# A fitted model's guesses for materials that may not exist (not simulated directly)

Calculations on Na₂Zn₂O₃ (P4₁2₁2) with ML-DFT-r2SCAN yield a B_0 of 86 GPa. With ML-r2SCAN+rVV10, we obtain for SmLuHfCO₇ (P-1) a B_0 of 154 GPa. With ML-DFT-r2SCAN, we obtain for CuInSeS (Pmm2) a B_0 of 67 GPa. Calculations on BaSrFeWO₆ (P-1) with ML-r2SCAN+U yield a B_0 of 140 GPa. With ML-r2SCAN+rVV10, we obtain for In₂GaAs₃ (P3m1) a B_0 of 63 GPa. Calculations on CuAuGa₂O₄ (P-6m2) with ML-r2SCAN+D4 yield a B_0 of 179 GPa. Calculations on Tm2Co2NiGeSb (Pmn21) with ML-DFT-r2SCAN yield a B_0 of 109 GPa. With ML-r2SCAN+rVV10, we obtain for magnesium fluoride (MgF₂) (Pnnm) a B_0 of 90 GPa. Calculations on YTiCu₂Ga₂ (P3m1) with ML-DFT-r2SCAN yield a B_0 of 106 GPa. Calculations on Y2Ga3Ge3 (Pmmm) with ML-DFT-r2SCAN yield a B_0 of 75 GPa. Calculations on Ca₃Fe₂Hf₃O₁₂ (Ia-3d) with ML-r2SCAN+U yield a B_0 of 122 GPa. With ML-DFT-r2SCAN, we obtain for Li₂Ca₃Zr(PO₄)₄ (Cc) a B_0 of 81 GPa.